Approximate values from a learned model (not first-principles results).

SrLa5Al6 (Cmmm, orthorhombic) by ML-DFT-r2SCAN -> Re ε_r at 633 nm wavelength -4
Y2Mn2GaFe2Ir10 (C2/c, monoclinic) by ML-DFT-r2SCAN -> Re ε_r at 633 nm wavelength -1
Zr2Sc2Ag (Immm, orthorhombic) by ML-DFT-r2SCAN -> Re ε_r at 633 nm wavelength -4
TaNi2Se2 (Pnma, orthorhombic) by ML-r2SCAN+rVV10 -> Re ε_r at 633 nm wavelength 9